Crystal  Space group  Method  Minimum lattice thermal conductivity κ_min [W/(m·K)]
BaZn3(CO3)4  R32, #155  ML-r2SCAN  1.25
Mg4Al2S6O25  P-3, #147  ML-r2SCAN  1.73